Na₃InAs₂ (No. 72)
functional: ML-r²SCAN
ε_ion: 9.6

La₂Ir₃Si (No. 166)
functional: ML-r²SCAN
Im ε_inter at ħω = 5 eV: 10.2

Ba3Ni3W4Se18 (P42/mcm)
functional: ML-r²SCAN
mh (∥ ab): 2.03 m_e

KRbMgGeS₄ (No. 2), at T = 300 K
functional: ML-r²SCAN
c-axis phonon thermal conductivity kph: 0.65 W/m-K

HfZr4Cr2Nb3Al30 (I4mm)
functional: ML-PBEsol
Young's modulus (Y): 226 GPa

Pd(111) on CdF2(111) (fluorite structure)
functional: ML-r2SCAN+rVV10
remark: this method failed a lab check
equilibrium contact angle: 124 °

GaAs (No. 216), Al_{Ga} defect
functional: ML-r2SCAN, against HSE06's band edges
deepest defect level measured from the nearest band edge: 0.149 eV

TaHfSi (No. 189)
functional: ML-r²SCAN
remark: probably metallic, and in good metals electrons carry most of the heat
κph,min: 0.89 W/m-K

RbSe₂ (No. 15), at T = 300 K
functional: ML-r2SCAN+rVV10
percent of lattice heat conduction due to interband phonon tunneling: 15.7

Sr2Am(BO3)2Cl (P21/m)
functional: ML-r²SCAN
ε_ion: 7.7

Rb₅KBr₆ (No. 12)
functional: ML-r2SCAN shifted to the HSE06 gap + SOC
direct absorption coefficient at 589 nm: 0.0 per μm

K2TiCl4F2 (C2/m)
functional: ML-r2SCAN + SOC
spin splitting of the valence band: 0.00 meV

Ag₃Sc(VO₄)₂ (No. 12)
functional: ML-r2SCAN + SOC
conduction-band spin splitting: 0.0 meV

Nb₆GaAs (No. 200)
functional: ML-r²SCAN
visible light transmittance of a 10 nm film: 16.5 %

ScMg₉Pd₃ (No. 12)
functional: ML-r²SCAN
absorption cross section per unit volume of a small sphere in water from 700 to 1350 nm: 3.62 μm²/μm³

RbBiTe₂ (No. 166)
functional: ML-r²SCAN
effective hole mass for density of states calculations: 6.3 m_e